Calculated results with some random noise added

approximate HSE06 gives the Mg-Mg pair (MgTi–MgTi) in anatase TiO₂ (space group No. 141) (remark: the host may rearrange around Mg_Ti–Mg_Ti(-1)) a (-/4-) CTL above the VBM of 1.54 eV.
approximate HSE06 gives Hf on Al's site next to Si on Al's site in theta-Al2O3 (space group C2/m) a (2+/0) CTL above the VBM of 4.15 eV.
approximate HSE06 predicts that the N-N pair (N_C–Nᵢ) in 4H-SiC (space group No. 186) has a (2+/+) CTL above the VBM of 0.55 eV.
approximate HSE06 predicts that the O-Si pair (OAs–SiGa) in zinc-blende GaAs (space group No. 216) (remark: O_As–Si_Ga(-2) has rearranged away from the named sites) has a (0/2-) CTL above the VBM of 1.4 eV.
approximate HSE06 predicts that the Ca-Hf pair (CaY–HfY) in cubic Y₂O₃ has a (+/0) CTL above the VBM of 0.07 eV.
approximate HSE06 predicts that the Ge-Ti pair (GeZr–TiZr) in monoclinic ZrO₂ has a (2-/3-) CTL above the VBM of 4.54 eV.
approximate HSE06 predicts that Mg on the Si site (MgSi) in quartz (SiO₂) (space group No. 154) (remark: the host may rearrange around Mg_Si(+1); a lower state of Mg_Si(+1) may be missing; the host may rearrange around Mg_Si(0)) has a (+/0) CTL above the VBM of 0.86 eV.
approximate HSE06 predicts that the Sn-Zn pair (SnGa–ZnGa) in beta-Ga₂O₃ has a (2+/+) CTL above the VBM of 0.45 eV.
approximate HSE06 gives the F-Mo pair (FO–MoIn) in c-In₂O₃ a (4+/3+) CTL above the VBM of 1.24 eV.
approximate HSE06 gives the vacancy-vacancy pair (VAl–VO) in rhombohedral LaAlO₃ a (2-/3-) CTL above the VBM of 4.77 eV.
approximate HSE06 gives the C-F pair (C_O–Fᵢ) in monoclinic HfO₂ (space group No. 14) (remark: the host may rearrange around C_O–F_i(-1); C_O–F_i can rearrange into a lower defect) a (-/3-) CTL above the VBM of 4.12 eV.
approximate HSE06 predicts that the N-vacancy pair (NO–VLa) in hexagonal La₂O₃ (remark: the host may rearrange around N_O–v_La(0)) has a (0/3-) CTL above the VBM of 3.01 eV.
approximate HSE06 gives the Zn-vacancy pair (ZnGa–VIn) in CuAu-type InGaAs₂ (alloy with ordered site occupancy) (remark: Zn_Ga–v_In(0) can rearrange into a lower defect; the host may rearrange around Zn_Ga–v_In(0); the host may rearrange around Zn_Ga–v_In(-2); at or just beyond a band edge in HSE06) a (0/2-) CTL above the VBM of 0.38 eV.
approximate HSE06 predicts that the Al-Zn pair (AlSn–ZnSn) in rutile SnO₂ (space group No. 136) (remark: the host may rearrange around Al_Sn–Zn_Sn(-1)) has a (-/2-) CTL above the VBM of 1.34 eV.
approximate HSE06 gives the Au-H pair (Au_Si–Hᵢ) in c-Si (remark: at or just beyond a band edge in HSE06) a (2+/+) CTL above the VBM of 0.52 eV.
approximate HSE06 predicts that the Be-vacancy pair (BeGa–VGa) in GaSb-I has a (2-/3-) CTL above the VBM of 0.54 eV.
approximate HSE06 gives the Cd-S pair (CdGa–SN) in hexagonal GaN a (+/0) CTL above the VBM of -0.02 eV.
approximate HSE06 predicts that a N vacancy (VN) in sinoite (Si₂N₂O) (remark: v_N(+3) can rearrange into a lower defect; v_N can rearrange into a lower defect) has a (3+/+) CTL above the VBM of 0.54 eV.
approximate HSE06 predicts that Ti on the Si site (TiSi) in β-Si₃N₄ has a (-/2-) CTL above the VBM of 5.75 eV.
approximate HSE06 gives P on Ge's site next to Y on Ge's site in alpha-quartz GeO2 (space group P3121) a (+/0) CTL above the VBM of 1.64 eV.
approximate HSE06 gives the Be-S pair (BeAl–SN) in wurtzite AlN (space group No. 186) a (+/0) CTL above the VBM of 0.39 eV.
approximate HSE06 gives the P-vacancy pair (PSi–VSi) in zircon (ZrSiO₄) (remark: P_Si–v_Si(+1) can rearrange into a lower defect; the host may rearrange around P_Si–v_Si(+1); P_Si–v_Si can rearrange into a lower defect) a (+/0) CTL above the VBM of 1.98 eV.
approximate HSE06 predicts that the Be-vacancy pair (BeC–VC) in C (space group No. 227) has a (0/-) CTL above the VBM of 2.24 eV.
approximate HSE06 gives Si on the Sc site (SiSc) in cubic Sc₂O₃ a (+/-) CTL above the VBM of 5.39 eV.
approximate HSE06 predicts that Li on Zn's site next to interstitial H in InGaZnO4 (space group P2/m) (an ordered alloy) has a (+/0) CTL above the VBM of -0.25 eV.
approximate HSE06 predicts that the vacancy-vacancy pair (VBe–VBe) in bromellite (BeO) (remark: v_Be–v_Be(-3) may not be converged; v_Be–v_Be can rearrange into a lower defect) has a (2-/3-) CTL above the VBM of 3.24 eV.
approximate HSE06 predicts that the O-O pair (ON–ON) in h-BN (space group No. 194) (remark: the host may rearrange around O_N–O_N(-2)) has a (-/2-) CTL above the VBM of 5.08 eV.
approximate HSE06 gives the C-C pair (CO–CO) in HfZrO₄ (space group No. 7) (alloy with ordered site occupancy) (remark: the host may rearrange around C_O–C_O(+6); C_O–C_O(+6) may not be converged; a level of C_O–C_O may be missing) a (6+/4+) CTL above the VBM of 2.21 eV.
approximate HSE06 gives a vacancy of As next to a vacancy of B in cubic BAs (space group F-43m) (remark: v_As–v_B(-1) can rearrange into a lower defect; v_As–v_B(-2) can rearrange into a lower defect; v_As–v_B can rearrange into a lower defect) a (-/2-) CTL above the VBM of 1 eV.
approximate HSE06 gives the P-Ta pair (PSe–TaW) in 2H-WSe₂ (space group No. 194) a (0/-) CTL above the VBM of 0.38 eV.